Values estimated by a neural network for possibly hypothetical materials (not calculations)

With ML-r2SCAN+rVV10, we obtain for a (001) slab of Ba4ZnBi4 (P4_2/nmc, no. 137) a work function of 2.90 eV.

With ML-r²SCAN, we obtain for amorphous SiO2 with a Ru3Ta overlayer (remark: a learned potential made the glass) a unrelaxed work of separation of 1.16 J/m².

With ML-r2SCAN+rVV10 with HSE06 band edges, we obtain for the interface between Zn(0001) and corundum-type In2O3(0001) an electron barrier of -0.38 eV.

With ML-r2SCAN+rVV10, we obtain for C11Na11Sb3O4 (P-1) a hole mass of 1.40 m_e.

With ML-r2SCAN+rVV10, we obtain for the interface between TiAl(101) and Zr-terminated ZrB2(0001) (remark: this method failed a lab check) a work of separation of 3.87 J/m².

Calculations on Pnma PtSi(101) on I4/mmm MoSi2(001) with ML-r2SCAN+rVV10 (remark: this method failed a lab check) yield a work of separation of 2.89 J/m².

Calculations on YbMgInF4 (P6_3/mmc, no. 194) with ML-r2SCAN+rVV10 yield a shear modulus of 26.6 GPa.

With ML-r2SCAN with HSE06 band edges, we obtain for N at the S position (N_S) in CuAlSeS (I2_12_12_1, no. 24) (in the growth regime where the defect forms most readily) (remark: further charges may be stable) a formation energy with Fermi level in mid gap of 1.47 eV.

Calculations on the BaTe2(112)/La2SiO5(010) interface with ML-r2SCAN+rVV10 with HSE06 band edges yield a valence offset (film less substrate) of 3.31 eV.

With ML-r2SCAN+rVV10, we obtain for Sm2O2Se(01-11) grown on Cu2HgSiTe4(110), lattice match 3 (remark: this method failed a lab check) a work of separation of 0.46 J/m².

Calculations on La24Zn7Sn9Ge2Ru3 (R-3m) with ML-r²SCAN yield a predicted band gap of 0.00 eV.

With ML-r²SCAN, we obtain for Cs2Na2Se (R-3m, no. 166) a shear modulus of 3.60 GPa.

Calculations on Pm-3m ZrIr3(110) on I4/mmm Na4OI2(001), fit 2 with ML-r2SCAN+rVV10 with HSE06 band edges (remark: this method failed a lab check) yield an electron barrier of 1.43 eV.

With ML-HSE06 with spin–orbit coupling, we obtain for HgCdSe (Hg content 62.5%)/ZnTe, (110) orientation, at the in-plane lattice constant of InP (remark: this method failed a lab check) an electron barrier from the first layer into the second of 1.72 eV.

With ML-r2SCAN with HSE06 band edges, we obtain for a vacant F site (Va_F) in YPoF (P6_3/mmc, no. 194) (remark: further charges may be stable) a transition level above valence band (+1/0) of 1.00 eV.

Calculations on amorphous Si58Al30Fe7Ta5 oxide with ML-r2SCAN with HSE06's shift (remark: a learned potential made the glass; this method failed a lab check) yield a predicted Tauc gap of 5.10 eV.

With ML-r²SCAN, we obtain for GaCu3NiGe3Au2 (P4/mbm, no. 127) a plasma frequency of 5.51 eV.

With ML-r2SCAN with HSE06's shift, we obtain for a-As14In53Lu33 (remark: a learned potential made the glass; this method failed a lab check) a predicted Tauc gap of 1.57 eV.

Calculations on a-Mo40Si13W47 with ML-r²SCAN (remark: a learned potential made the glass) yield a density of 13.69 g/cm³.

With ML-r2SCAN with HSE06 band edges, we obtain for F on O's site in Sr2GeSnO6 (P21/c) (remark: further charges may be stable) a transition level above valence band (+1/0) of 3.20 eV.

With ML-HSE, we obtain for La4Y8Sb12Ru9Pt3 (P3m1, no. 156) (remark: without LO-TO splitting) a highest zone-center phonon of 241 cm⁻¹.

With ML-r2SCAN with HSE06 band edges, we obtain for Sr at the Si position (Sr_Si) in Rb3ScSi2O7 (P6_3/mmc, no. 194) (in the growth regime where the defect forms most readily) (remark: further charges may be stable) a formation energy with Fermi level in mid gap of 3.23 eV.

Calculations on La3Ni4Ge4 (P-4m2, no. 115) with ML-r²SCAN yield a plasma energy in r2SCAN of 3.30 eV.

With ML-HSE, we obtain for CaTaVF6 (P312) a predicted band gap of 2.48 eV.

With ML-r²SCAN, we obtain for Zr2RuAg (P4/mmm, no. 123) a plasma frequency of 4.42 eV.

Calculations on non-crystalline Sn0.49Zn0.31In0.2O1.59 with ML-r2SCAN+rVV10 (remark: a learned potential made the glass) yield a density of 6.46 g/cm³.

With ML-r2SCAN with HSE06 band edges, we obtain for CuAl deposited on SiGe(100) (remark: this method failed a lab check) an electron barrier of 0.67 eV.

With ML-r2SCAN+rVV10, we obtain for non-crystalline Mg0.91Hf0.09O1.09 (remark: a learned potential made the glass) a density of 3.83 g/cm³.

Calculations on Zn3Te2Se (Cc) with ML-r2SCAN+rVV10 (remark: without LO-TO splitting) yield a highest zone-center phonon of 213 cm⁻¹.

Calculations on the interface between Co(0001) and C54-type TiSi2(001) with ML-r2SCAN+rVV10 (remark: this method failed a lab check) yield a work of separation of 4.10 J/m².

With ML-HSE06 on a learned potential's paths, we obtain for migration of the O vacancy in lithium metagallate (LiGaO2) (Pmc2_1, no. 26) (ion charge: -2, path: the easiest) a migration barrier of 1.26 eV.

Calculations on K6OBr2F2 (P21/m) with ML-r2SCAN+rVV10 yield an electron effective mass of 0.49 electron masses.